Estimates for ideal, clean interfaces

1. R-3m LaCuO<sub>2</sub>(01-12)/I4/mmm Ba<sub>2</sub>PbO<sub>4</sub>(112) junction: ML-r2SCAN+rVV10 work of separation 1.3 J/m²
2. I4/mmm MoSi<sub>2</sub>(001)/F-43m GaP(110) junction: ML-r2SCAN+rVV10 (remark: this method failed a lab check: work of separation) work of separation 1.65 J/m²
3. Im-3m Mo(110)/Pm-3m LuMg(100) junction: ML-r2SCAN+rVV10 work of separation 3.4 J/m²
4. Pm-3m LaCd(110)/P6<sub>3</sub>/mmc Pt<sub>2</sub>B(0001) junction: ML-r2SCAN+rVV10 work of separation 3.38 J/m²
5. P6<sub>3</sub>/mmc Ta<sub>2</sub>GaC(0001)/Pnma SrCaSn(100) junction: ML-r2SCAN+rVV10 (remark: this method failed a lab check: work of separation) work of separation 1.71 J/m²
6. I4/mmm In(101) on Pm-3m Sc3InN(110): ML-r2SCAN+rVV10 work of separation 1.84 J/m²
7. R-3m MgAl<sub>2</sub>Se<sub>4</sub>(0001)/Pnma SrIn<sub>2</sub>O<sub>4</sub>(001) junction: ML-r2SCAN+rVV10 work of separation 0.38 J/m²
8. Fm-3m PtIn2(111) on Fd-3m Ge(111): ML-r2SCAN+rVV10 (remark: this method failed a lab check: work of separation) work of separation 1.66 J/m²
9. Fm-3m Pt(111)/I4/mcm Cr<sub>5</sub>B<sub>3</sub>(001) junction: ML-r2SCAN+rVV10 work of separation 5.96 J/m²
10. P4/mmm FePt(001)/P6/mmm LaGa<sub>2</sub>(0001) junction: ML-r2SCAN+rVV10 work of separation 3.7 J/m²
11. I-4 ZnIn2Se4(100) on P63/mmc CuAlO2(10-10): ML-r2SCAN+rVV10 work of separation 0.64 J/m²
12. Pnnm FeSe<sub>2</sub>(010)/Fd-3m C(100) junction: ML-r2SCAN+rVV10 work of separation 1.82 J/m²
13. Cmmm Nb<sub>5</sub>B<sub>6</sub>(010)/Im-3m Nb(110) junction: ML-r2SCAN+rVV10 work of separation 4.32 J/m²
14. Fd-3m HfW<sub>2</sub>(111)/Pmmn Cu<sub>3</sub>Al(100) junction: ML-r2SCAN+rVV10 work of separation 4.24 J/m²
15. Pm-3m SrTl(110) on Pmc21 ScAlN2(010) [wurtzite (10-10)]: ML-r2SCAN+rVV10 (remark: this method failed a lab check: work of separation) work of separation 1.39 J/m²
16. P6/mmm LaCu<sub>2</sub>(0001)/I4/mcm CuAl<sub>2</sub>(110) junction: ML-r2SCAN+rVV10 work of separation 2.72 J/m²